Properties predicted by machine learning for known or invented materials (not first-principles results):

F6 Na3 Tl1 (R3) by ML-r2SCAN+rVV10 -> electron band mass 0.8 m_e
Bi1 Mg1 N1 O5 (Cm) by ML-r²SCAN -> electron band mass 3 m_e
Br7 Ca2 Cs2 K1 (I4/mmm) by ML-r2SCAN+rVV10 -> electron band mass 0.4 m_e
Rb6Tb4Dy2Te3Se9 (P-1) by ML-r2SCAN+rVV10 -> electron band mass 0.6 m_e
Ca2 Mg1 O12 Ru3 (I4₁/amd) by ML-r²SCAN -> electron band mass 7 m_e
MgYAuS3 (C2/c) by ML-r²SCAN -> electron band mass 0.5 m_e
C₇H₁₀CuF₆NS₂ (C2/c) by ML-r2SCAN+rVV10 -> electron band mass 10 m_e
Ca1 Ga8 O16 Sr3 (C2/c) by ML-r²SCAN -> electron band mass 0.4 m_e
Cs1 Hf1 S1 Se2 (P-1) by ML-r2SCAN+rVV10 -> electron band mass 1.0 m_e
SrRhPO6 (P312) by ML-r²SCAN -> electron band mass 9 m_e
Ag2 F15 Ga1 Li2 Pb4 (P-1) by ML-r²SCAN -> electron band mass 1.1 m_e
O10 Sc2 Si3 Sr1 (P2₁/m) by ML-r²SCAN -> electron band mass 14 m_e